Surrogate-model predictions

{"formula": "rocksalt MgO", "sg": "Fm-3m", "case": "diffusion of the Sr_Mg-V_Mg complex, -2 charge state", "xc": "estimated HSE06", "migration barrier [eV]": 2.34}
{"formula": "bixbyite In2O3", "case": "Lu_In-Ca_In associate", "xc": "ML-predicted HSE06", "association energy (neutral pair from neutral constituents, positive if bound) [eV]": 0.11}
{"formula": "zincblende InP", "sg": "F-43m", "case": "interstitial K (K_i) diffusion, +1 charge state", "xc": "estimated r²SCAN", "migration barrier [eV]": 1.18}
{"formula": "Y2O3", "sg": "Ia-3", "case": "Na migration by the interstitial mechanism, bixbyite, charge +1", "xc": "ML-HSE06", "migration barrier [eV]": 1.33}